Approximate values from a learned model for known or invented materials

formula, symmetry, case, functional, remark, result
"ZnO/Ga0.9375In0.0625N, pseudomorphic on Cd0.25Zn0.75O(0001)", -, -, ML-HSE06 + SOC, this method failed a lab check, barrier height for electrons going from ZnO to In0.0625Ga0.9375N 0.1 eV
ordered GaSb0.5As0.5, "P-4m2, #115", -, ML-G0W0 with spin-orbit coupling, -, predicted Eg 0.5 eV
"PbTiO3/Ag0.5K0.5SbO3, pseudomorphic on KTaO3(001)", -, -, an ML model of a dielectric-dependent hybrid + SOC, this method failed a lab check, barrier height for holes going from PbTiO3 to K0.5Ag0.5SbO3 0.7 eV
Sr2BaGe4Se, "I4/mcm, #140", "neutral vacant Se site, Se-rich chemical potentials", ML-r²SCAN+rVV10, -, E_form 4.7 eV
Ir2RuY3, "P4/mmm, #123", -, ML-DFT-r2SCAN, -, Drude plasma energy ħΩ_p 5.2 eV
Rh2Ge3Se3, "R-3, #148", "substitutional Sn on the Se site, growth conditions most conducive to defect formation", ML-r²SCAN with HSE06 band edges, further charges may be stable, formation energy for EF in the middle of the band gap 1.0 eV
LiAlS2, I-42d, -, ML-DFT-r2SCAN, -, ion-clamped dielectric constant (r²SCAN) 4.0
Mg2Ta5P5, C2/m, -, ML-r²SCAN+rVV10, -, Drude plasma energy ħΩ_p 2.5 eV
BiOBr monolayer supported on Cd(10-10), -, -, ML-r²SCAN+rVV10, -, rigid work of separation 0.3 J/m²
H5C2NO2, "I41md, #109", -, ML-r²SCAN and r²SCAN+rVV10, -, static dielectric constant ε0 3.9
51.9WO3–14.6Al2O3–12B2O3–21.5ZrO2 glass (mol%), -, -, ML-r²SCAN+rVV10, a learned potential made the glass, Young's modulus E 52 GPa
GaNi2Y2, "Cmmm, #65", -, ML-DFT-r2SCAN, -, Drude plasma energy ħΩ_p 4.4 eV
Cs3GeF7, "P4/mbm, #127", -, ML-DFT-HSE06, -, ε_inf 2.2
LaZn5 in contact with Si(111), -, -, ML-DFT-r2SCAN, -, interfacial energy 0.6 J/m²
AgAuF7, Pnma, -, ML-DFT-HSE06, -, predicted Eg 2.4 eV
SnSe monolayer supported on Pd(100), -, -, ML-r²SCAN+rVV10 with HSE06 band edges, this method failed a lab check, φBn 0.6 eV
Ag3AlRb2S12, "R-3m, #166", -, ML-DFT-r2SCAN, -, shear modulus μ 14 GPa
ZrGeSb, "P4/nmm, #129", (100) slab, ML-DFT-r2SCAN, -, WF 4.3 eV
Fr3BaCrSn6Cl22, R3, -, ML-r²SCAN+U, -, electron band mass 15 m_0
Mg2H5Ir, "P-4n2, #118", -, ML-DFT-r2SCAN, -, shear modulus μ 45 GPa
SnPbSSe, "R3m, #160", -, ML-HSE06+D3, without LO-TO splitting, highest Γ-point phonon frequency 199 1/cm
Cu54La46 glass, -, -, ML-DFT-r2SCAN, a learned potential made the glass; the modulus is about 15% above a fully relaxed glass's, Young's modulus E 36 GPa
F-43m BeSe(110) grown on P41212 TeO2(100), -, -, ML-r²SCAN+rVV10, this method failed a lab check, separation work 0.5 J/m²
Sb26Ge14Si11Te49 glass, -, -, ML-r²SCAN+D3, a learned potential made the glass, formation energy 0.1 eV atom⁻¹